Estimated by a model fitted to DFT

Crystal	Theory	Remark	Work of separation W_sep [J/m2]
film of cubic SrZrO₃ (110) on cubic Ca₂Nb₂O₇ (110)	ML-estimated r²SCAN+rVV10	-	1.22
film of orthorhombic CoB (001) on rhombohedral LiPb (10-11)	ML-estimated r²SCAN+rVV10	-	2.18
I4/mcm Ni2B(110) on C2/c SrSiO3(10-1)	ML-estimated r²SCAN+rVV10	this method failed a lab check: work of separation	0.97
film of cubic Ge (100) on tetragonal RbN₃ (001)	ML-estimated r²SCAN+rVV10	-	0.66
film of rhombohedral Bi₃Se₄ (0001) on hexagonal TaS₂ (0001)	ML-estimated r²SCAN+rVV10	-	0.3
film of cubic NiSi₂ (111) on rhombohedral Ba₃V₂O₈ (0001)	ML-estimated r²SCAN+rVV10	this method failed a lab check: work of separation	0.38
P4/mmm K2PdCl4(201) on F-43m CdS(110)	ML-estimated r²SCAN+rVV10	-	0.31
Fm-3m SrF2(110) on Fm-3m ThO2(110)	ML-estimated r²SCAN+rVV10	-	1.87
film of orthorhombic SrNbO₃ (010) on cubic Ti₃AlC (100)	ML-estimated r²SCAN+rVV10	-	4.48
film of hexagonal Zr₅Si₃ (10-11) on cubic CdS (110)	ML-estimated r²SCAN+rVV10	this method failed a lab check: work of separation	2.18
C2/m As2Te3(100) on Pnma GeSe(100)	ML-estimated r²SCAN+rVV10	-	0.23
film of cubic Mo₃Ge (111) on cubic CoGa (110)	ML-estimated r²SCAN+rVV10	-	3.68
film of cubic MgAu (111) on cubic PrHg (111)	ML-estimated r²SCAN+rVV10	-	2.19
film of orthorhombic AuSn₄ (010) on orthorhombic V₂B₃ (010)	ML-estimated r²SCAN+rVV10	-	3.09
film of hexagonal WC (11-20) on hexagonal AlB₂ (10-11)	ML-estimated r²SCAN+rVV10	-	3.61
V (110)/SrVO₃ (110) interface	ML-estimated r²SCAN+rVV10	this method has passed no lab check, and failed one on pairs that react	3.08